Estimated by a model fitted to DFT

Calculations on the Cd_Hf-Lu_Hf complex in monoclinic HfO2 (P21/c) with ML-HSE06 yield a binding energy (positive if they attract) (Cd_Hf(+1) + Lu_Hf(0) → Cd_Hf–Lu_Hf(+1)) of 0.74 eV.

With ML-predicted HSE06, we obtain for Sn migration by the vacancy mechanism in SiC (P63mc) (4H, on C's site, paired with a vacancy of C, charge +2) a hopping barrier for long-range diffusion of 5.62 eV.

Calculations on F on N's site next to interstitial N in hexagonal GaN with ML-HSE06 yield a binding energy (attraction positive) for F_N(0) + N_i(-1) → F_N–N_i(-1) of 2.24 eV.